{"formula": "crystalline NbTc in contact with a-Al2O3", "xc": "ML-r2SCAN meta-GGA", "remark": "a learned potential made the glass; this method failed a lab check", "effective work function of the metal on the dielectric [eV]": 4.18}
{"formula": "Ca4CoAgN2", "sg": "No. 38", "xc": "ML-HSE06 hybrid DFT", "predicted VBM–CBM gap [eV]": 0.00}
{"formula": "Ti2NiP (10-10) surface", "sg": "No. 194", "xc": "ML-BEEF-vdW, on RPBE's structures", "BEEF-vdW adsorption energy of OH [eV]": -1.78}
{"formula": "amorphous HfO2-Al2O3-ZrO2-Y2O3 (20.5 mol% Al2O3, 20.5 mol% ZrO2 and 7.7 mol% Y2O3, balance HfO2)", "xc": "ML-r2SCAN+rVV10", "remark": "a learned potential made the glass", "density (d) [g/cm³]": 6.64}
{"formula": "ScAl3C3", "sg": "P63/mmc", "case": "Al on C's site", "xc": "ML-r2SCAN with HSE06 band edges", "remark": "further charges may be stable", "E(+/0) - E_VBM [eV]": 0.42}
{"formula": "Ni2Ge3O8", "sg": "No. 12", "case": "interstitial H, defect formation energy minimized over growth conditions", "xc": "ML-r2SCAN with HSE06 band edges", "remark": "further charges may be stable", "formation energy ΔEf with the Fermi level at the center of the bandgap [eV]": 0.52}
{"formula": "Mg3Pt3Si", "sg": "No. 65", "xc": "ML-r2SCAN meta-GGA", "free-carrier plasma frequency [eV]": 5.07}
{"formula": "Na4BiIn3S8", "sg": "R-3m", "case": "(0001) surface, from the bulk band edges", "xc": "ML-r2SCAN+rVV10", "VBM depth below vacuum [eV]": 3.18}
{"formula": "AlGaAs (50% Al)/In0.125Al0.875As0.75P0.25 heterojunction grown on GaSb(001)", "xc": "ML-HSE06+SOC", "remark": "this method failed a lab check", "band offset VBM(first layer) − VBM(second layer) [eV]": 0.27}
{"formula": "ScTiN (111) surface", "sg": "No. 129", "xc": "ML-DFT (PBEsol)", "vacuum work function [eV]": 3.27}
{"formula": "In4As3Se (102) surface", "sg": "No. 121", "xc": "ML-r2SCAN+rVV10", "surface energy σ [J/m²]": 0.44}
{"formula": "Sr2LaRuO6", "sg": "R3", "xc": "ML-HSE06 hybrid DFT", "predicted VBM–CBM gap [eV]": 2.73}
{"formula": "KTl2In3F12 (10-14) surface", "sg": "No. 166", "case": "from the bulk band edges", "xc": "ML-r2SCAN meta-GGA", "VBM depth below vacuum [eV]": 7.64}
{"formula": "film of GdSi2 on β-Ga2O3(100)", "xc": "ML-r2SCAN with HSE06 band edges", "remark": "this method failed a lab check; 4f levels left out", "φBn [eV]": 0.15}
{"formula": "amorphous P17Sb71Te12", "xc": "ML-r2SCAN meta-GGA", "remark": "a learned potential made the glass", "ε(0)": 41.8}
{"formula": "Sc4TiS2Br5O", "sg": "No. 156", "xc": "ML-r2SCAN+D4", "B0 [GPa]": 29.6}
{"formula": "amorphous SiO2–HfO2 dielectric stack incorporating a layer of Ho–Nb–O with cation fractions of 75% Ho and 25% Nb", "xc": "ML-r2SCAN meta-GGA", "remark": "a learned potential made the glass; this method failed a lab check; the HfO2 is largely crystalline", "threshold voltage shift ΔVth [V]": -0.228}
{"formula": "PtSb2S4 (011) surface", "sg": "No. 62", "xc": "ML-r2SCAN meta-GGA", "VBM depth below vacuum [eV]": 5.42}
{"formula": "Ba2Zn4AgIn3", "sg": "No. 115", "xc": "ML-r2SCAN meta-GGA", "predicted VBM–CBM gap [eV]": 0.00}
{"formula": "2L-HfGeTe4", "xc": "ML-r2SCAN+rVV10", "remark": "this method failed a lab check", "reversible work of separation per unit interface area [J/m²]": 0.345}
{"formula": "K12Y3Fe7Bi6S18O10", "sg": "No. 2", "case": "at 300 kelvin", "xc": "ML-r2SCAN+U", "isotopically pure κph [W/m·K]": 0.94}
{"formula": "ThNBr", "sg": "P4/nmm", "case": "Mn on Th's site, in the growth that favours it most", "xc": "ML-r2SCAN+rVV10 with HSE06 band edges", "remark": "further charges may be stable", "formation energy ΔEf with the Fermi level at the center of the bandgap [eV]": 1.35}
{"formula": "Rb3NaCaCl6", "sg": "No. 167", "xc": "ML-r2SCAN+rVV10", "predicted VBM–CBM gap [eV]": 5.84}
{"formula": "LaY3S6 (001) surface", "sg": "No. 11", "case": "from the bulk band edges", "xc": "ML-HSE06 hybrid DFT", "VBM depth below vacuum [eV]": 5.47}